Estimates from a network trained on simulations for known or invented materials:

[ML-r²SCAN+rVV10 with HSE06 band edges] ordered Mg0.75Hg0.25Te in No. 215, substitutional Ag impurity at the Mg site (AgMg) (remark: further charges may be stable): transition level above valence band (+1/0) = 0.25 eV
[ML-DFT-HSE06] Sr10Cd15Se12S8O5 in No. 119, Se on the O site (SeO) (remark: further charges may be stable): transition level above valence band (+1/0) = 0.15 eV
[ML-DFT-HSE06] YCuS2 in Pnma, interstitial Cu (remark: further charges may be stable): transition level above valence band (+1/0) = 2.61 eV
[ML-r²SCAN+rVV10 with HSE06 band edges] Ba2YGaTe5 in No. 36, substitutional F impurity at the Te site (FTe) (remark: further charges may be stable): transition level above valence band (+1/0) = 1.06 eV
[ML-DFT-HSE06] KZnGa2P3 in No. 40, substitutional Sm impurity at the Zn site (SmZn) (remark: further charges may be stable; 4f levels left out): transition level above valence band (+1/0) = 1.29 eV
[ML-DFT-HSE06] Sr4Nb2O9 in P21/c, Nb on Sr's site (remark: further charges may be stable): transition level above valence band (+1/0) = 4.21 eV
[ML-r²SCAN with HSE06 band edges] ordered Mg0.125Zn0.875O in No. 8, substitutional Pt impurity at the Mg site (PtMg) (remark: further charges may be stable): transition level above valence band (+1/0) = 1.78 eV
[ML-DD-RSH-CAM] BiCuP2Se6 in No. 148, substitutional Mg impurity at the Cu site (MgCu) (remark: further charges may be stable): transition level above valence band (+1/0) = 1.91 eV
[ML-DFT-HSE06] InP in No. 216, substitutional Fe impurity at the In site (FeIn) (remark: further charges may be stable): transition level above valence band (+1/0) = 0.01 eV
[ML-r²SCAN+rVV10 with HSE06 band edges] Ba3Sn2P4 in No. 14, substitutional O impurity at the P site (OP) (remark: further charges may be stable): transition level above valence band (+1/0) = 1.05 eV
[ML-r²SCAN with HSE06 band edges] BaMgSi2O6 in C2/c, F on O's site (remark: further charges may be stable): transition level above valence band (+1/0) = 5.41 eV
[ML-DD-RSH-CAM] Ba2InGaO5 in No. 36, vacancy on the O sublattice (VO) (remark: further charges may be stable): transition level above valence band (+1/0) = 3.97 eV
[ML-r²SCAN with HSE06 band edges] PtSnSe in No. 29, substitutional Cu impurity at the Se site (CuSe) (remark: further charges may be stable): transition level above valence band (+1/0) = 0.36 eV
[ML-DFT-HSE06] AgTaO3 in No. 167, substitutional W impurity at the Ta site (WTa) (remark: further charges may be stable): transition level above valence band (+1/0) = 2.86 eV
[ML-r²SCAN+rVV10 with HSE06 band edges] CsOH·3H2O in P21/c, Sr on Cs's site (remark: further charges may be stable): transition level above valence band (+1/0) = 6.32 eV
[ML-r²SCAN+rVV10 with HSE06 band edges] CaBe5P4 in No. 186, substitutional Pd impurity at the Be site (PdBe) (remark: further charges may be stable): transition level above valence band (+1/0) = 0.11 eV
[ML-DFT-HSE06] LaY7O12 in C2/c, F on O's site (remark: further charges may be stable): transition level above valence band (+1/0) = 4.89 eV
[ML-DFT-HSE06] LuTaO4 in No. 63, substitutional F impurity at the O site (FO) (remark: further charges may be stable): transition level above valence band (+1/0) = 4.55 eV
[ML-r²SCAN+rVV10 with HSE06 band edges] anti-K2NiF4-type Ca4Bi2O, substitutional Tm impurity at the Ca site (TmCa) (remark: further charges may be stable; 4f levels left out): transition level above valence band (+1/0) = 1.42 eV
[ML-DD-RSH-CAM] Cd15MnSi16N32 in No. 1, substitutional P impurity at the Si site (PSi) (remark: further charges may be stable): transition level above valence band (+1/0) = 3.23 eV
[ML-DFT-HSE06] Sr3(AsO4)2 in R-3m, Br on O's site (remark: further charges may be stable): transition level above valence band (+1/0) = 3.93 eV
[ML-DD-RSH-CAM] ordered Mg0.5Cd0.5Po in No. 160, vacancy on the Cd sublattice (VCd) (remark: further charges may be stable): transition level above valence band (+1/0) = 0.18 eV
[ML-DFT-HSE06] ZnAl2GeN4 in No. 121, substitutional Ga impurity at the Ge site (GaGe) (remark: further charges may be stable): transition level above valence band (+1/0) = 0.18 eV
[ML-DFT-HSE06] K2ZnSb(SeH)Se3 in P-1, F on Se's site (remark: further charges may be stable): transition level above valence band (+1/0) = 1.56 eV
[ML-r²SCAN+rVV10 with HSE06 band edges] SrPTe3 in P21/c, N on P's site (remark: further charges may be stable): transition level above valence band (+1/0) = 0.30 eV
[ML-DFT-HSE06] K4BaY6S12 in No. 12, vacancy on the Ba sublattice (VBa) (remark: further charges may be stable): transition level above valence band (+1/0) = 0.59 eV
[ML-DD-RSH-CAM] Sn5Ti5O14 in No. 1, substitutional Cl impurity at the O site (ClO) (remark: further charges may be stable): transition level above valence band (+1/0) = 0.78 eV
[ML-DD-RSH-CAM] Zr2ON2 in No. 139, vacancy on the O sublattice (VO) (remark: further charges may be stable): transition level above valence band (+1/0) = 2.35 eV
[ML-r²SCAN+rVV10 with HSE06 band edges] TlRe3S4Cl2 in No. 216, vacancy on the Cl sublattice (VCl) (remark: further charges may be stable): transition level above valence band (+1/0) = 1.32 eV
[ML-DFT-HSE06] CdTe in P63mc, interstitial Cd (remark: further charges may be stable): transition level above valence band (+1/0) = 1.30 eV
[ML-r²SCAN with HSE06 band edges] Cu3V2O8 in P6322, Pr on Cu's site (remark: further charges may be stable; 4f levels left out): transition level above valence band (+1/0) = 2.47 eV
[ML-DFT-HSE06] ordered Mg0.25Cd0.75Te in No. 215, substitutional Al impurity at the Mg site (AlMg) (remark: further charges may be stable): transition level above valence band (+1/0) = 2.00 eV